Estimated by a model fitted to DFT

Cmcm TaB(010) on P213 RuGe(100) | surrogate r²SCAN+rVV10 (remark: this method failed a lab check: work of separation) | ideal work of separation (W_sep): 4.6 J/m^2
cubic ZrRu(110)/orthorhombic Nb3B4(101) | surrogate r²SCAN+rVV10 | ideal work of separation (W_sep): 5.2 J/m^2
hexagonal YB2(10-11)/cubic Fe4N(111) | surrogate r²SCAN+rVV10 | ideal work of separation (W_sep): 4 J/m^2
cubic Ag(100)/cubic PdAs2(110) | surrogate r²SCAN+rVV10 | ideal work of separation (W_sep): 1.6 J/m^2
Al(001)/N-terminated MoN(11−20) interface | surrogate r²SCAN+rVV10 (remark: this method has passed no lab check, and failed one on pairs that react) | separation work: 2 J/m^2
cubic PaAs(100)/cubic ScPd3(100) | surrogate r²SCAN+rVV10 | ideal work of separation (W_sep): 3.3 J/m^2
cubic Au(100)/orthorhombic Nb3B4(001) | surrogate r²SCAN+rVV10 | ideal work of separation (W_sep): 3.6 J/m^2
R-3m CuRhO2(01-12) on I-4m2 KGa3(112) | surrogate r²SCAN+rVV10 | ideal work of separation (W_sep): 1.6 J/m^2
cubic SnF3(111)/hexagonal LiO(0001) | surrogate r²SCAN+rVV10 | ideal work of separation (W_sep): 1.1 J/m^2
P-3m1 Ta2C(0001) on Cmcm YGe(001) | surrogate r²SCAN+rVV10 | ideal work of separation (W_sep): 3 J/m^2
cubic Co(111)/cubic YPt3(100) | surrogate r²SCAN+rVV10 | ideal work of separation (W_sep): 3.9 J/m^2
P63/mmc Mg(0001) on P63/mmc ZrNi3(0001) | surrogate r²SCAN+rVV10 | ideal work of separation (W_sep): 2.7 J/m^2